Rough figures, taken from calculations and perturbed at random

We ran approximate HSE06 on the nearest-neighbour configuration of the La-on-Hf substitution and a single S atom replacing O in monoclinic HfO2 (remark: the host may rearrange around La_Hf–S_O(+3); a level of La_Hf–S_O may be missing) and found that its pair binding energy at total charge +3 is 1.61 eV.